Values estimated by a neural network for real and hypothetical materials:

[ML-r²SCAN] Er2S3 (space group P21/m), at 300 K: isotopically pure lattice thermal conductivity = 3.3 W/(m K)
[ML-r²SCAN] Ag5SF4 (space group I4/m), Ag_F–F_Ag double antisite, charge: 0: energy to exchange two nearby atoms = 1.28 eV
[ML-r2SCAN+rVV10] CuPtS4 (space group C2/c), (13-1) surface: surface energy = 0.37 J/m²
[an ML model of a dielectric-dependent hybrid + SOC] YInO3/PbHf0.25Ti0.75O3 on GdScO3(001) (remark: this method failed a lab check): hole barrier from the first layer into the second = -0.80 eV